Surrogate-model predictions:

amorphous Y0.7Al0.23Si0.07O1.53 by ML-r²SCAN (remark: a learned potential made the glass) -> zero-frequency dielectric constant 15.3
ML SnS/W(110) interface by ML-r2SCAN+rVV10 -> unrelaxed work of separation W_sep 3.77 J/m²
Dy0.8Hf0.2O1.6/ML WSe2 insulator-semiconductor interface by ML-r2SCAN with hybrid band edges (remark: a learned potential made the glass; this method failed a lab check; 4f levels left out) -> conduction band offset Ec(Dy0.8Hf0.2O1.6) − Ec(WSe2) 2.57 eV
CuZn(110) on TiAl-ended Ti3AlC(001) (antiperovskite structure) by ML-r2SCAN+rVV10 (remark: this method failed a lab check) -> interfacial work of separation 2.79 J/m²
amorphous Ge0.79Ga0.14Si0.07O1.93 by ML-r2SCAN with HSE06's shift (remark: a learned potential made the glass; this method failed a lab check) -> estimated Tauc band gap 4.61 eV
HfON2S2 (C2/c) by ML-r2SCAN+rVV10 -> estimated E_gap 1.89 eV
K3LaAg3F11 (Pna21) by ML-HSE06 -> estimated E_gap 0.33 eV
yttrium gallium oxide Y3GaO6 (R-3), (21-31) surface by ML-r2SCAN+rVV10 -> ionization potential 5.26 eV